Estimated by a model fitted to DFT

| Crystal | Functional | Remark | Result |
|---|---|---|---|
| Pm-3n W(100) on top of R-3m AgScO2(01-12) | ML-r2SCAN+rVV10 | this method failed a lab check: work of separation | ideal work of separation (W_sep) 2.53 J/m2 |
| Im-3m Cs(100) on top of Pm-3m CsHgF3(100) | ML-r2SCAN+rVV10 | this method failed a lab check: work of separation | ideal work of separation (W_sep) 2.26 J/m2 |
| Cmc21 Si2N2O(010) on R-3m TlBiTe2(10-14) | ML-r2SCAN+rVV10 | - | ideal work of separation (W_sep) 1.21 J/m2 |
| P-6m2 WC(10-11) on top of Fm-3m Co2MnSi(110) | ML-r2SCAN+rVV10 | - | ideal work of separation (W_sep) 4.1 J/m2 |
| Fm-3m SrCl2(111) on top of R-3m TlBiS2(0001) | ML-r2SCAN+rVV10 | - | ideal work of separation (W_sep) 0.19 J/m2 |
| Fm-3m Pt(110) on top of I-42d CuAlTe2(103) | ML-r2SCAN+rVV10 | this method failed a lab check: work of separation | ideal work of separation (W_sep) 2.94 J/m2 |
| Pm-3m SrMg(100) on top of Fm-3m Co(111) | ML-r2SCAN+rVV10 | - | ideal work of separation (W_sep) 2.46 J/m2 |
| Cmcm LaRh(010) on Fm-3m TiN(100) | ML-r2SCAN+rVV10 | - | ideal work of separation (W_sep) 1.23 J/m2 |
| R-3m Y2C(0001) on R-3m NaN3(11-20) | ML-r2SCAN+rVV10 | this method failed a lab check: work of separation | ideal work of separation (W_sep) 0.72 J/m2 |
| P6/mmm YbSi2(10-11) on top of I4/mmm In(110) | ML-r2SCAN+rVV10 | - | ideal work of separation (W_sep) 1.03 J/m2 |
| Fm-3m Al(110) on top of I4_1/a CaWO4(101) | ML-r2SCAN+rVV10 | this method failed a lab check: work of separation | ideal work of separation (W_sep) 0.64 J/m2 |
| Pmmn Cu3Al(100) on top of P6_3/mmc NbSe2(0001) | ML-r2SCAN+rVV10 | - | ideal work of separation (W_sep) 1.3 J/m2 |
| I-42m Zr3GeO8(001) on top of P4_12_12 SiO2(001) | ML-r2SCAN+rVV10 | - | ideal work of separation (W_sep) 2.87 J/m2 |
| Pa-3 CuS2(100) on top of F-43m GaAs(100) | ML-r2SCAN+rVV10 | this method failed a lab check: work of separation | ideal work of separation (W_sep) 1.16 J/m2 |
| Cu3Au(111)/antifluorite-structured Na2O(110) stack | ML-r2SCAN+rVV10 | this method failed a lab check: a work of adhesion's change between two substrates | separation work 1.1 J/m2 |
| P4_2/mnm V8N(100) on top of F-43m BN(110) | ML-r2SCAN+rVV10 | this method failed a lab check: work of separation | ideal work of separation (W_sep) 3.79 J/m2 |
| P4/mmm FeNi(101) on Fm-3m DyH2(111) | ML-r2SCAN+rVV10 | - | ideal work of separation (W_sep) 2.31 J/m2 |
| Fm-3m ThP(100) on top of P4_2/mnm NiF2(100) | ML-r2SCAN+rVV10 | this method failed a lab check: work of separation | ideal work of separation (W_sep) 0.8 J/m2 |
| Fd-3m LaRu2(111) on top of Pm-3m HfIr3(111) | ML-r2SCAN+rVV10 | - | ideal work of separation (W_sep) 3.9 J/m2 |
| P2_1/m Nb2Se3(10-1) on top of Cmcm NaAlF4(010) | ML-r2SCAN+rVV10 | this method failed a lab check: work of separation | ideal work of separation (W_sep) 0.26 J/m2 |
| Pm-3m HoHg(110) on top of F-43m TaRuSb(110) | ML-r2SCAN+rVV10 | this method failed a lab check: work of separation | ideal work of separation (W_sep) 2.79 J/m2 |
| P6_3/mmc Tl(10-11) on top of Fm-3m ZrC(100) | ML-r2SCAN+rVV10 | - | ideal work of separation (W_sep) 1.16 J/m2 |
| Au(111)/matlockite-structured BiOCl(001) stack | ML-r2SCAN+rVV10 | this method failed a lab check: a work of adhesion's change between two substrates | separation work 0.42 J/m2 |
| Fm-3m Rh(100) on top of P4mm BaTiO3(100) | ML-r2SCAN+rVV10 | this method failed a lab check: work of separation | ideal work of separation (W_sep) 1.89 J/m2 |
| C222_1 Y3TaO7(010) on top of Cmc2_1 Rb2S3(010) | ML-r2SCAN+rVV10 | - | ideal work of separation (W_sep) 1.02 J/m2 |
| Pm-3m TbZn(110) on top of I4_1md NbAs(101) | ML-r2SCAN+rVV10 | - | ideal work of separation (W_sep) 2.73 J/m2 |
| F-43m CdTe(100) on Fm-3m Mg2Sn(110) | ML-r2SCAN+rVV10 | - | ideal work of separation (W_sep) 0.67 J/m2 |
| Pnma PtGe(001) on top of P6_3/mmc Tm(10-10) | ML-r2SCAN+rVV10 | - | ideal work of separation (W_sep) 4.13 J/m2 |
| Cmcm HfSi2(021) on top of P4/mmm PdHg(101) | ML-r2SCAN+rVV10 | - | ideal work of separation (W_sep) 2.31 J/m2 |
| I4/mcm Ta2B(001) on top of Fm-3m ScAs(100) | ML-r2SCAN+rVV10 | - | ideal work of separation (W_sep) 2.49 J/m2 |
| Fm-3m Pd(111) on top of Cmcm YGe(111) | ML-r2SCAN+rVV10 | - | ideal work of separation (W_sep) 3.53 J/m2 |
| I4/mcm CuAl2(211) on Im-3m Li(100) | ML-r2SCAN+rVV10 | - | ideal work of separation (W_sep) 1.76 J/m2 |